Estimated by a model fitted to DFT

surrogate HSE06 run on h-BN (space group P63/mmc), Mo on B's site next to interstitial vanadium (V, which isn't a vacancy) (remark: shallow levels aren't counted) finished: trap depth E_c − E_t (2+/1+) = 3.83 eV
estimated HSE06 run on 2H-MoS₂, Si_Mo-Si_S complex (remark: shallow levels aren't counted) finished: trap depth E_c − E_t (0/1-) = 1.09 eV